{"formula": "NaLi6ZnCr2O9", "sg": "Pnma", "case": "Ho on Na's site, in the growth that favours it most", "xc": "ML-r²SCAN with HSE06 band edges", "remark": "further charges may be stable", "energy of defect formation with the Fermi level at the gap centre [eV]": 1.71}
{"formula": "orthorhombic Sr2TiO4", "sg": "Pnma, no. 62", "case": "Li replacing Sr, growth conditions most conducive to defect formation", "xc": "ML-r²SCAN with HSE06 band edges", "remark": "further charges may be stable", "energy of defect formation with the Fermi level at the gap centre [eV]": 0.87}
{"formula": "tetragonal LiNdTiO4", "sg": "P4/nmm, no. 129", "case": "Nd-on-Ti antisite defect, growth conditions most conducive to defect formation", "xc": "ML-r²SCAN with HSE06 band edges", "remark": "further charges may be stable", "energy of defect formation with the Fermi level at the gap centre [eV]": 2.19}
{"formula": "orthorhombic Li6MgTe4", "sg": "Cmcm, no. 63", "case": "vacant Li site, growth conditions most conducive to defect formation", "xc": "ML-r²SCAN+rVV10 with HSE06 band edges", "remark": "further charges may be stable", "energy of defect formation with the Fermi level at the gap centre [eV]": 0.05}
{"formula": "triclinic CaZrGeO5", "sg": "P-1, no. 2", "case": "Sm replacing Ca, growth conditions most conducive to defect formation", "xc": "ML-r²SCAN with HSE06 band edges", "remark": "further charges may be stable", "energy of defect formation with the Fermi level at the gap centre [eV]": -0.50}
{"formula": "hexagonal Pr6Pt2O13", "sg": "P63/mmc, no. 194", "case": "Cl replacing O, growth conditions most conducive to defect formation", "xc": "ML-r²SCAN with HSE06 band edges", "remark": "further charges may be stable", "energy of defect formation with the Fermi level at the gap centre [eV]": 2.41}
{"formula": "orthorhombic Sr3AlP3", "sg": "Pnma, no. 62", "case": "Ca replacing Al, growth conditions most conducive to defect formation", "xc": "ML-r²SCAN with HSE06 band edges", "remark": "further charges may be stable", "energy of defect formation with the Fermi level at the gap centre [eV]": 0.66}
{"formula": "monoclinic Ca6Y2Ga4O15", "sg": "C2, no. 5", "case": "vacant Ca site, growth conditions most conducive to defect formation", "xc": "ML-r²SCAN with HSE06 band edges", "remark": "further charges may be stable", "energy of defect formation with the Fermi level at the gap centre [eV]": 1.38}
{"formula": "MgCdTe2", "sg": "P-4m2", "case": "Li on Cd's site", "xc": "an ML model of the study of a defect (r²SCAN+rVV10, against HSE06's band edges, with one trapped carrier's self-interaction removed)", "remark": "further charges may be stable", "defect formation energy at mid-gap under the most favorable growth conditions [eV]": 0.21}
{"formula": "Ag2ScAlTe4", "sg": "I-4", "case": "Mg on Sc's site, in the growth that favours it most", "xc": "ML-r²SCAN+rVV10 with HSE06 band edges", "remark": "further charges may be stable", "energy of defect formation with the Fermi level at the gap centre [eV]": -0.07}
{"formula": "monoclinic Mg2CdO3", "sg": "C2/m, no. 12", "case": "vacant Cd site", "xc": "an ML model of the study of a defect (r²SCAN+rVV10, against HSE06's band edges, with one trapped carrier's self-interaction removed)", "remark": "further charges may be stable", "defect formation energy at mid-gap under the most favorable growth conditions [eV]": 1.09}
{"formula": "orthorhombic Ge4TeSe3", "sg": "Pmn21, no. 31", "case": "Sn replacing Te", "xc": "an ML model of the study of a defect (r²SCAN+rVV10, against HSE06's band edges)", "remark": "further charges may be stable", "defect formation energy at mid-gap under the most favorable growth conditions [eV]": 1.28}
{"formula": "tetragonal SrGe2P2", "sg": "P42mc, no. 105", "case": "O replacing P, growth conditions most conducive to defect formation", "xc": "ML-r²SCAN with HSE06 band edges", "remark": "further charges may be stable", "energy of defect formation with the Fermi level at the gap centre [eV]": 2.10}
{"formula": "monoclinic NdBi3S6", "sg": "P21/m, no. 11", "case": "S-on-Bi antisite defect, growth conditions most conducive to defect formation", "xc": "ML-r²SCAN+rVV10 with HSE06 band edges", "remark": "further charges may be stable", "energy of defect formation with the Fermi level at the gap centre [eV]": 1.36}
{"formula": "orthorhombic Ba4Ti3O10", "sg": "Fmm2, no. 42", "case": "interstitial Mg", "xc": "an ML model of the study of a defect (r²SCAN, against HSE06's band edges)", "remark": "further charges may be stable", "defect formation energy at mid-gap under the most favorable growth conditions [eV]": 0.13}
{"formula": "HfTiO4", "sg": "P2/c", "case": "Cr on Ti's site, in the growth that favours it most", "xc": "ML-r²SCAN with HSE06 band edges", "remark": "further charges may be stable", "energy of defect formation with the Fermi level at the gap centre [eV]": 0.29}
{"formula": "MgAl2SiO6", "sg": "R-3m", "case": "interstitial Al, in the growth that favours it most", "xc": "ML-r²SCAN with HSE06 band edges", "remark": "further charges may be stable", "energy of defect formation with the Fermi level at the gap centre [eV]": 4.12}
{"formula": "monoclinic Zr3O3P2", "sg": "Cm, no. 8", "case": "vacant O site, growth conditions most conducive to defect formation", "xc": "ML-r²SCAN with HSE06 band edges", "remark": "further charges may be stable", "energy of defect formation with the Fermi level at the gap centre [eV]": 1.07}
{"formula": "orthorhombic La2NHCl2", "sg": "Ibam, no. 72", "case": "O replacing Cl", "xc": "an ML model of the study of a defect (r²SCAN, against HSE06's band edges)", "remark": "further charges may be stable", "defect formation energy at mid-gap under the most favorable growth conditions [eV]": 1.81}
{"formula": "trigonal CuScTe2", "sg": "P3m1, no. 156", "case": "vacant Cu site, growth conditions most conducive to defect formation", "xc": "ML-r²SCAN with HSE06 band edges", "remark": "further charges may be stable", "energy of defect formation with the Fermi level at the gap centre [eV]": -0.41}
{"formula": "orthorhombic Na3AgO2", "sg": "Ibam, no. 72", "case": "F replacing O, growth conditions most conducive to defect formation", "xc": "ML-r²SCAN with HSE06 band edges", "remark": "further charges may be stable", "energy of defect formation with the Fermi level at the gap centre [eV]": 1.83}
{"formula": "Li5Ba6Cu5BeGe4Si2S24", "sg": "P1", "case": "N on S's site", "xc": "an ML model of the study of a defect (r²SCAN, against HSE06's band edges)", "remark": "further charges may be stable", "defect formation energy at mid-gap under the most favorable growth conditions [eV]": 2.20}
{"formula": "tetragonal ZnHgTe2", "sg": "I-42d, no. 122", "case": "interstitial H, growth conditions most conducive to defect formation", "xc": "ML-r²SCAN+rVV10 with HSE06 band edges", "remark": "further charges may be stable", "energy of defect formation with the Fermi level at the gap centre [eV]": 1.72}
{"formula": "monoclinic CaMg5O6", "sg": "C2/m, no. 12", "case": "N replacing O, growth conditions most conducive to defect formation", "xc": "ML-r²SCAN with HSE06 band edges", "remark": "further charges may be stable", "energy of defect formation with the Fermi level at the gap centre [eV]": 1.26}